Estimated by a model fitted to DFT

Formula & Method & Remark & Work of separation [J/m²] \\
\hline
LaCuO$_{3}$(11$\bar{2}$0) (R$\bar{3}$c) on top of MoO$_{3}$(100) (Pnma) & surrogate r2SCAN+rVV10 & this method failed a lab check: work of separation & 0.34 \\
HfIr$_{3}$(100) (Pm$\bar{3}$m) on top of YP(100) (Fm$\bar{3}$m) & surrogate r2SCAN+rVV10 & - & 4.51 \\
CsPbF$_{3}$(110) (Pm$\bar{3}$m) on top of InSb(110) (F$\bar{4}$3m) & surrogate r2SCAN+rVV10 & - & 0.64 \\
NbPd$_{3}$(001) (I4/mmm) on top of RhTe(10$\bar{1}$0) (P6$_{3}$/mmc) & surrogate r2SCAN+rVV10 & - & 3.29 \\
Ta$_{2}$Ni(101) (I4/mcm) on top of NiF$_{2}$(100) (P4$_{2}$/mnm) & surrogate r2SCAN+rVV10 & this method failed a lab check: work of separation & 1.43 \\
Fm-3m NbN(100) on P63mc CuI(11-20) & surrogate r2SCAN+rVV10 & this method failed a lab check: work of separation & 0.84 \\
ZnGa$_{2}$O$_{4}$(100) (Fd$\bar{3}$m) on top of Cu$_{2}$HgSiTe$_{4}$(001) (I$\bar{4}$2m) & surrogate r2SCAN+rVV10 & - & 0.98 \\
BiOCl(001) (P4/nmm) on top of CaF$_{2}$(111) (Fm$\bar{3}$m) & surrogate r2SCAN+rVV10 & - & 0.2 \\
SrHfO$_{3}$(001) (Pnma) on top of PbTiO$_{3}$(110) (Pm$\bar{3}$m) & surrogate r2SCAN+rVV10 & - & 2.93 \\
YPt$_{2}$(111) (Fd$\bar{3}$m) on top of YIr$_{2}$(111) (Fd$\bar{3}$m) & surrogate r2SCAN+rVV10 & - & 4.8 \\
Fe(110) on a Ni$_{2}$B(112) (CuAl2 structure) substrate & surrogate r2SCAN+rVV10 & this method has passed no lab check, and failed one on pairs that react & 4.68 \\
CrSb(10$\bar{1}$0) (P6$_{3}$/mmc) on top of NbTe$_{4}$(100) (P4/mcc) & surrogate r2SCAN+rVV10 & - & 0.51 \\
Ag(100) (Fm$\bar{3}$m) on top of AlTaO$_{4}$(010) (Pbcn) & surrogate r2SCAN+rVV10 & this method failed a lab check: work of separation & 0.78 \\
TiGe$_{2}$(111) (Fddd) on top of Pd(100) (Fm$\bar{3}$m) & surrogate r2SCAN+rVV10 & - & 3.66 \\
TaB$_{2}$(10$\bar{1}$2) (P6/mmm) on top of TaO$_{2}$(110) (P4$_{2}$/mnm) & surrogate r2SCAN+rVV10 & - & 2.07 \\
Sr$_{2}$Nb$_{5}$O$_{9}$(001) (P4/mmm) on top of Zr$_{2}$InN(0001) (P6$_{3}$/mmc) & surrogate r2SCAN+rVV10 & - & 2.46 \\
Au(111) (Fm$\bar{3}$m) on top of Gd$_{2}$BiO$_{2}$(001) (I4/mmm) & surrogate r2SCAN+rVV10 & - & 2.61 \\
V$_{5}$Si$_{3}$(101) (I4/mcm) on top of Zn(10$\bar{1}$0) (P6$_{3}$/mmc) & surrogate r2SCAN+rVV10 & - & 2.9 \\
Fm-3m LaTe(100) on P63mc MoN(10-10) & surrogate r2SCAN+rVV10 & - & 1.78 \\
Nb$_{3}$B$_{2}$(111) (P4/mbm) on top of ThCl$_{4}$(101) (I4$_{1}$/amd) & surrogate r2SCAN+rVV10 & this method failed a lab check: work of separation & 1.5 \\
P4/nmm CuMnAs(001) on Im-3m Mo(110) & surrogate r2SCAN+rVV10 & - & 4.28 \\
Nb$_{5}$N$_{6}$(10$\bar{1}$0) (P6$_{3}$/mcm) on top of NbC(100) (Fm$\bar{3}$m) & surrogate r2SCAN+rVV10 & - & 2.51 \\
ScSb(100) (Fm$\bar{3}$m) on top of Ni$_{2}$B(110) (I4/mcm) & surrogate r2SCAN+rVV10 & - & 2.62 \\
ScB$_{12}$(110) (Fm$\bar{3}$m) on top of TmTl(110) (Pm$\bar{3}$m) & surrogate r2SCAN+rVV10 & - & 3.15 \\